Rough figures, taken from calculations and perturbed at random

## GaSb, Br interstitial [+1], zinc-blende
approximate r2SCAN results
remark: The final single points moved r2SCAN's barrier by -0.14 eV, so it depends on the k-points, or on which electronic state a run finds
long-range migration barrier (in all three dimensions): 0.98 eV